Read every value below as a machine-learned estimate of what the stated method would give, not as a calculation or measurement. Some random noise has been added.

In estimated DFT (r2SCAN), the relaxed separation work (lower of the values for leaving the impurity on the film or on the substrate) associated with an interface holding 1/2 ML of C between scandium(0001) and bixbyite-type indium oxide (110) (remark: not checked against measurements) is 5.3 J/m2.
In this work, the association energy for neutral pair from neutral constituents (energy released on pairing) for Al(Ge)–Cr(Ge) in zincblende Si₀.₅Ge₀.₅ (chemically ordered alloy) at the estimated hybrid DFT (HSE06) level is 0.8 eV.
For the interfacial segregation energy (energy at the preferred interface site, taking the semiconductor interior as zero) of an interface between ZrIr3 and silicon(111) containing the O_i defect (remark: an idealized interface), estimated DFT (r2SCAN) yields about -0.86 eV.
The binding energy of the complex for neutral defects (positive = bound) for Cr on Sn's site next to Re on Sn's site in alpha-SnO (P4/nmm), according to estimated hybrid DFT (HSE06), is about 1.42 eV.
Next is Hf on Si's site next to In on Ge's site in zinc-blende SiGe (F-43m, an ordered alloy), where estimated hybrid DFT (HSE06) puts the binding energy (positive if they attract) (between neutral defects) at 0.0 eV.
The short answer is that the estimated hybrid DFT (HSE06) association energy (positive = bound) for neutral pair from neutral constituents for the Ca-Na pair (Ca(Ge)–Na(Ge)) in α-Ge is 3.03 eV.
Going by estimated DFT (r2SCAN), the dopant segregation energy (positive if the dopant prefers the semiconductor interior to every interface site) for one C atom in an interstitial position placed at the C49-TiSi2-on-germanium(111) interface (remark: an idealized interface) should be about -3.40 eV.
If estimated DFT (r2SCAN) is used for a layer of palladium(001) on a substrate of polar orthorhombic hafnia-type zirconia(110) with H impurities at 4.5e14 cm⁻² sandwiched between them (remark: not checked against measurements), the resulting relaxed work of adhesion is 1.06 J/m2.
Here the relaxed film-substrate work of separation for the tungsten(110)/niobium monoxide (110) interface with 11.0 atoms of Cl per square nanometre (remark: not checked against measurements) is given by estimated DFT (r2SCAN) as 1.5 J/m2.
What does estimated hybrid DFT (HSE06) give for the binding energy of the complex (isolated defects minus complex) for neutral pair from neutral constituents of the (Ga_Ge–Agᵢ) defect complex in zinc-blende SiGe (F4̄3m, cubic, ordered mixed crystal)? about 1.2 eV.
